Estimates, from a fitted model

Columns: ML-estimated dielectric constant; ML-estimated high-frequency dielectric constant; ML-estimated Debye characteristic temperature [kelvins]
Zn$_3$Sb$_{1.8}$As$_{0.2}$, 24 16.2 220
Ba$_4$Nb$_2$O$_9$, 16 3.71 303
SrSn(GeO$_3$)$_3$ [P$\bar{6}$c2, #188], 8 2.92 416
Sr$_6$Ta$_2$ZnBi$_6$O$_{21}$, 47 4.81 300
Be0.68Mg0.32O, 9 2.90 1034
YbFe3S6, 18 11.1 292
Ca$_6$O$_{23}$Sb$_6$Ti, 20 3.63 532
BaTlPO$_4$, 15 3.34 244
Ba$_{1.95}$Sr$_{0.05}$ErNbCe$_{0.018}$O$_{6.036}$, 39 4.44 434
Cd$_2$TePb$_2$NiO$_{10}$, 14 4.91 328
NaHg$_2$BrO$_2$, 9 4.17 161
CaCu$_2$P$_2$O$_8$, 7.4 3.02 467
Sr$_2$ZnCl$_6$, 9 2.96 227
Ba$_2$CoBrO$_3$, 12 4.08 260
LuGaO$_3$, 12 3.67 462
Rb$_2$Be$_2$Ge$_2$O$_7$, 6.5 2.62 399
Na1.53Ag0.47MoO4 [Fd-3m], 7.7 3.35 314
Ba$_{1.92}$Nd$_{0.04}$Ce$_{0.04}$Mg$_{0.95}$Zn$_{0.05}$Ge$_2$O$_7$, 9 2.90 374
K$_2$TePScO$_8$, 10 2.89 447
Sr$_4$YB$_3$O$_{10}$ [Cm, #8], 11 2.97 428
CaZn$_2$Si$_2$H$_2$S$_8$ [Aea2, #41], 9 4.64 295
Mg$_2$Tl$_3$H$_3$O$_5$, 14 4.16 210
DyLuO$_3$, 19 3.88 395
Co$_{0.85}$Cd$_{0.15}$SO$_4$ [Pnma, #62], 7.3 2.90 464